These calculated values have been blurred a little, so none is exact.

Turning to Zr_{i} migration in boron monoarsenide (BAs) (#216, zinc-blende, charge state 0), the approximate HSE06 hybrid DFT migration barrier for 3D percolation amounts to 2.6 eV.
Estimated free energy change per solute atom on segregation from the bulk to grain boundaries for La solute in Ta at 650 K (approximate r2SCAN meta-GGA): about -1.5 eV.
System: crystalline TaZrN2 on amorphous HfO2 with 7 O/nm² between them (remark: a learned potential made the glass); functional: approximate r2SCAN meta-GGA; work per unit area to separate the interface without relaxation: 4.57 J/m^2.
At the approximate r2SCAN meta-GGA level, the E(solute at interface) − E(solute in bulk GaAs) for interstitial H at the AlAs/GaAs(001) interface (2D concentration of 1.56×10¹⁴ atoms per cm²) (remark: a nearly equal site gives another shift) is about -0.04 eV.
The approximate r2SCAN meta-GGA data give the Em in the (0 0 1) plane for Ga_{i} migration in lanthanum sesquioxide (La2O3) (#164, hexagonal, charge state +3) (remark: The lowest form's or the saddle's largest moves, in the smaller cell and then in HSE06, add up to over 0.8 Å, so HSE06's value is less sure) as about 0.54 eV.
For sample 1 of the contact of amorphous Zr0.50Si0.50 on silicon with Si replaced by Ga at plane 4, site 1 (4 Si neighbours), we find the approximate HSE06 with spin–orbit coupling change in electron Schottky barrier height to be 0.77 eV.
The entry for the In0.5Al0.5P-on-In0.5Ga0.5P(001) heterointerface records the approximate r2SCAN meta-GGA Ev(In0.5Al0.5P) - Ev(In0.5Ga0.5P) as about -0.25 eV.
Approximate HSE06 with spin–orbit coupling predicts the Ev(Si0.5Ge0.5) - Ev(Si0.8125Ge0.1875) for Ge0.5Si0.5/Ge0.1875Si0.8125 grown on Ge(001) to be about 0.23 eV.
